Approximate values from a learned model for materials that may not exist (not calculations).

ML-r²SCAN gives Fe on β-Ga2O3(-201) an interfacial energy σ of 3.3 J m⁻².
ML-r²SCAN+rVV10 gives the cadmium tin bromide CdSn2Br6 [R-3m, No. 166] an electron band mass of 0.5 m₀.
ML-r²SCAN+rVV10 predicts that BL InTeCl (remark: this method failed a lab check) has a work of adhesion of 0.21 J m⁻².
ML-r²SCAN+rVV10 with HSE06 band edges gives Ag (111)/ML GaTe (remark: this method failed a lab check) an n-type barrier height of 0.4 eV.
ML-r²SCAN+rVV10 predicts that the PrCd (111)/BaCl2 (101) interface (remark: this method failed a lab check) has an interfacial work of separation of 0.7 J m⁻².
ML-r²SCAN+rVV10 with HSE06 band edges gives the δ-NbN (100)/CaSb2O6 (10-12) interface (remark: this method failed a lab check) an n-type barrier height of 0.4 eV.
ML-r²SCAN+rVV10 gives Zn (0001)/ML ZrNCl a work of adhesion W_adh for rigid separation of 0.3 J m⁻².
ML-r²SCAN, without spin-orbit coupling, over all directions predicts that Ca2Ti3S8 [Pca21] has an electron band mass of 1.6 m₀.
ML-r²SCAN+rVV10 with HSE06 band edges gives Pt(001) on YF3(010) (β-YF3 structure) an n-type barrier height of 4.8 eV.
ML-r²SCAN, quasi-harmonic to first order gives K2NaLi3B6C6 [P-31c, No. 163] a direction-averaged linear expansion coefficient α_L(300 K) computed with the r2SCAN functional of 10 ×10⁻⁶ K⁻¹.
ML-r²SCAN predicts that the yttrium boride Y2B [R-3m, No. 166] has an electrical resistivity at 300 K of 57 uOhm cm.
ML-r²SCAN gives a single Rh ↔ Pt site swap in rhodium platinum antimonide RhPt6Sb [P4/mmm, No. 123] (charge: 0) a formation energy of a close antisite pair of -0.1 eV.
ML-r²SCAN predicts that the amorphous SiO2/HfO2 interface modified by an oxide layer of 75 at.% Cs and 25 at.% Tm on a cation basis (remark: a learned potential made the glass; this method failed a lab check; the HfO2 is largely crystalline) has a ΔVt of -1.75 V.
ML-r²SCAN with hybrid band edges gives the amorphous Nb0.6Dy0.4O2.1/GaN insulator-semiconductor interface (remark: a learned potential made the glass; this method failed a lab check; 4f levels left out) a conduction band step from GaN to Nb0.6Dy0.4O2.1 of 1.1 eV.
ML-r²SCAN predicts that amorphous Hf73Al19Zr8 oxide (remark: a learned potential made the glass) has a static dielectric constant of 18.
ML-r²SCAN gives the (110) facet of Ba-Pd-In compound BaPd2In [Pmmn, No. 59] a r2SCAN-calculated adsorption energy E_ads for H2O of -0.7 eV.
ML-HSE06 predicts that a neutral O vacancy in Te2Se2O3 [P21] (O-rich) has a formation energy of 1.6 eV.
ML-DD-r²SCANH with spin-orbit coupling predicts that LaB3P4 [I-42m] has an estimated energy band gap of 0.5 eV.
ML-r²SCAN+rVV10 gives Hf16.3Te9.7La8.7O65.2 glass (remark: a learned potential made the glass) an elastic modulus of 82 GPa.
ML-PBEsol predicts that the (0001) facet of yttrium hafnium carbide YHf2C6 [P6/mmm, No. 191] has an electron work function of 3.2 eV.
ML-r²SCAN+rVV10 with HSE06 band edges gives the La (001)/PbF2 (111) interface an n-type barrier height of 1.5 eV.
ML-r²SCAN+rVV10 predicts that the Pt (001)/TaN-ended Ta2N (11−21) interface (remark: this method failed a lab check) has an interfacial work of separation of 5.2 J m⁻².
ML-G0W0 with spin-orbit coupling gives Ta16Sb2RuSe4 [P4/mbm] an estimated energy band gap of 0.3 eV.
ML-r²SCANh gives the sodium niobium oxide NaNbO2 [P63/mmc, No. 194] an ε_inf of 7.3.